Calculated results with some random noise added

approximate hybrid DFT (HSE06) run on polar orthorhombic HfO2 in Pca2_1, #29, Ti–vacancy complex (Ti_{Hf}–V_{O}) finished: transition level above valence band (-1/-2) = 5.15 eV
approximate hybrid DFT (HSE06) run on 4H-SiC in P63mc, B on Si's site next to Be on Si's site finished: binding energy (positive if they attract) (between neutral defects) = 0.3 eV